Machine-learning estimates, not calculations

| compound | functional | remark | work of separation per unit area [J/m^2] |
|---|---|---|---|
| Co2AlSi2 (01-11) [P-3m1] covered by CoAl (100) [Pm-3m] | ML-r2SCAN+rVV10 | - | 5.91 |
| Dy2O3 (110) [Ia-3] covered by FePt (100) [P4/mmm] | ML-r2SCAN+rVV10 | this method failed a lab check: work of separation | 2.13 |
| CaSnO3 (010) [Pnma] covered by Bi2SiO5 (100) [Cmc21] | ML-r2SCAN+rVV10 | - | 1.96 |
| P4/mcc TaTe4(110) on P213 RuSi(110) | ML-r2SCAN+rVV10 | this method failed a lab check: work of separation | 1.43 |
| LaGa2 (10-11) [P6/mmm] covered by TaB (001) [Cmcm] | ML-r2SCAN+rVV10 | - | 2.77 |
| Cmcm YSi(111) on Pmn21 WTe2(001) | ML-r2SCAN+rVV10 | - | 0.76 |
| Fm-3m TbTe(100) on P-4m2 AlInAs2(112) [zincblende (110)] | ML-r2SCAN+rVV10 | this method failed a lab check: work of separation | 0.76 |
| Sc2S3 (001) [Fddd] covered by Cs2ZrCl6 (110) [Fm-3m] | ML-r2SCAN+rVV10 | - | 0.42 |
| CoGe (110) [C2/m] covered by Co (100) [Fm-3m] | ML-r2SCAN+rVV10 | - | 3.73 |
| ZnO (0001)A [P63mc] covered by AgScSe2 (0001) [P-3m1] | ML-r2SCAN+rVV10 | - | 1.35 |
| Ag2GeO3 (011) [P212121] covered by Nb2O5 (001) [C2/c] | ML-r2SCAN+rVV10 | - | 0.93 |
| ScGe (001) [Cmcm] covered by Mo (111) [Im-3m] | ML-r2SCAN+rVV10 | - | 3.43 |